Neural-network predictions for possibly hypothetical materials:

ML-DFT (r2SCAN) run on antimony in copper at 750 K finished: free energy of solute segregation to grain boundaries = -0.71 eV
ML-r2SCAN, without spin-orbit coupling, averaged at 300 K, over all directions run on monoclinic CsAg3S2 [C2/m] finished: average hole effective mass = 0.89 mₑ
ML-r2SCAN+rVV10 run on orthorhombic Ca21Ga3Sb9As8 [Pmmn], at 300 K finished: isotope-pure lattice thermal conductivity (LTC) = 1.43 W m-1 K-1
ML-r2SCAN+rVV10 with HSE06 band edges run on R-3m AgScO2(0001) on P42/mnm GeO2(110), fit 2 finished: valence-band edge of AgScO2 above that of GeO2 = 3.21 eV